Machine-learning estimates for real and hypothetical materials (not simulated directly).

interface between Zr3Ga2 and 4H-SiC(0001)
functional: ML-r2SCAN
specific interfacial energy: 1.41 J m-2

NaTi2N3 (Immm)
functional: ML-r2SCAN, quasi-harmonic to first order
average linear CTE at 300 K (r2SCAN): 10.7 ×10⁻⁶ K⁻¹

Ru3Zn (Pm-3m)
functional: ML-r2SCAN
formation enthalpy: 0.14 eV/atom

InPSb (Sb content 6.25%)/ZnS heterojunction, strained to InP (001)
functional: ML-HSE06 + spin-orbit coupling
remark: this method failed a lab check
conduction band lineup (ZnS measured from InP0.9375Sb0.0625): 0.37 eV

NaMg4Si4 (I422)
functional: ML-r2SCAN
estimated VBM–CBM gap: 0.00 eV

Sn2LuN5 (Cm)
functional: ML-r2SCAN
formation enthalpy: -0.24 eV/atom

Y3AsS6 (Cmc21), As migration by the interstitial mechanism, charge: 2, path: the easiest
functional: ML-r2SCAN on a learned potential's paths
migration barrier: 0.66 eV

interface between Pt2Ge and diamond(001)
functional: ML-r2SCAN
specific interfacial energy: 4.00 J m-2

(Ba,Al)Ox-inserted amorphous SiO2/HfO2 (inserted cations: 75% Ba, 25% Al)
functional: ML-r2SCAN
remark: a learned potential made the glass; this method failed a lab check; the HfO2 is largely crystalline
ΔVt: -1.076 V

amorphous Si77Al23 oxynitride with 75% N
functional: ML-r2SCAN+rVV10
remark: a learned potential made the glass
formation energy relative to the pure elements: -1.55 eV/atom

calcium metal (Ca) (I41/amd), dilute solid solution of barium
functional: ML-r2SCAN
ΔH_sol (elemental solute reference): 0.58 eV

GeSi8As7 (C2)
functional: ML-r2SCAN+rVV10
bulk elastic modulus: 38.9 GPa